interface of In0.375Ga0.625P0.5Sb0.5 with InAs0.25P0.5Sb0.25 on GaSb(001) by ML-HSE06 with spin–orbit coupling (remark: this method failed a lab check) → VBO (In0.375Ga0.625P0.5Sb0.5 − InAs0.25P0.5Sb0.25) 0.2 eV